Estimated by a model fitted to DFT

Within ML-HSE06, mobile interstitial Mn in the 0 charge state in SiC (4H) is found to have an energy barrier for diffusion (excluding formation) of 2.41 eV.